interface between Zr₃In and InAs(001) by ML-r²SCAN -> interfacial energy -0.48 J m-2
interface between Mo₂C and Si(001) by ML-r²SCAN -> interfacial energy 1.40 J m-2
V5Si3 on CdZnTe2(001) by ML-r²SCAN -> interfacial energy 1.57 J m-2
interface between Sc₃In and Ge(001) by ML-r²SCAN -> interfacial energy -1.50 J m-2
interface between VRh and Si(110), with Ge segregation by ML-r²SCAN -> interfacial energy -0.39 J m-2
interface between InP₃ and 3C-SiC(110) by ML-r²SCAN -> interfacial energy 1.99 J m-2
interface between ErGa₃ and GaAs(001) by ML-r²SCAN -> interfacial energy 0.19 J m-2
interface between Yb₃Ge₅ and InAlAs₂(001) by ML-r²SCAN -> interfacial energy 0.16 J m-2
YPd3 on α-Ga2O3(0001) by ML-r²SCAN -> interfacial energy -0.56 J m-2
interface between VPt₂ and ZnTe(110) by ML-r²SCAN -> interfacial energy 1.14 J m-2
PtTe2 on GaAs(001) by ML-r²SCAN -> interfacial energy 0.65 J m-2
GdSi on GaN(0001) by ML-r²SCAN -> interfacial energy 0.55 J m-2